All values below are estimates from a machine-learned model of what the named method would give, not calculations or measurements. Some random noise has been added.

The surrogate HSE06 number for the total binding energy (neutral cluster relative to all its separate neutral parts, positive if bound) of the In2Al2V cluster in Ge is 3.5 eV.
The surrogate HSE06 functional places the defect binding energy (pair and separate parts all uncharged, positive means bound) for the W_i defect directly beside substitutional S on the Si site in Si at 0.87 eV.
Here the interstitial-to-cluster binding energy for the vacancy-dopant cluster NV in Ge (Fd-3m) with one Na atom in an interstitial position attached (remark: all defects neutral) is given by surrogate HSE06 as 2.6 eV.
With surrogate HSE06, the binding energy (separated minus paired, all defects neutral) for the nearest-neighbour configuration of substitutional Ta on the Ge site and an extra vanadium atom between lattice sites in SiGe, ordered as zinc blende (the real alloy is random) is 1.4 eV.
Our surrogate HSE06 estimate of the binding energy (drop in energy from two distant neutral defects to one neutral pair) for substitutional Se and Sn substituting for Si side by side in Si (Fd-3m) is 0.2 eV.
With exchange and correlation described by surrogate HSE06, the incremental interstitial binding energy for the defect in Si (Fd-3m) made by adding a single W interstitial to the dopant-decorated vacancy P3V (remark: all defects neutral) is 2.48 eV.
In this work, the attachment energy (one extra neutral interstitial joining a neutral cluster, positive if bound) for the complex formed when an extra Cr atom between lattice sites joins a vacancy whose nearest neighbours include one Sn in Ge (Fd-3m) at the surrogate HSE06 level is about 2.8 eV.
Within surrogate HSE06, the binding energy for the first-neighbour pair formed by the Ru_i defect and the Sc interstitial in SiGe, ordered as zinc blende (the real alloy is random) (remark: all defects neutral) comes to about 1.1 eV.
The surrogate HSE06 number for the neutral binding energy (referenced to the two isolated neutral defects, positive if pairing is favoured) of the Zr_i defect adjacent to the Sb-on-Ge substitution in SiGe (F-43m) is 0.36 eV.
If surrogate HSE06 is used for SiGe, ordered as zinc blende (the real alloy is random) containing substitutional vanadium on the Si site and Cd occupying one Si site as nearest neighbours, the resulting pair binding strength (energy by which the neutral pair lies below its separate neutral constituents) is 1.0 eV.
Result for a complex of an empty Si lattice site and the Ta-on-Si substitution at nearest-neighbour separation in SiGe (F-43m), surrogate HSE06 level, pair binding strength (energy by which the neutral pair lies below its separate neutral constituents): about 2.95 eV.
As for a complex of substitutional vanadium on the Ge site and a single S interstitial at nearest-neighbour separation in Ge, the defect-pair binding energy (all species neutral, positive for attraction) with surrogate HSE06 comes out at 1.4 eV.
System: the 1NN complex of a single N interstitial with Na substituting for Ge in SiGe, ordered as zinc blende (the real alloy is random); functional: surrogate HSE06; binding energy (cost of moving the two defects far apart, all species neutral): about 2.75 eV.
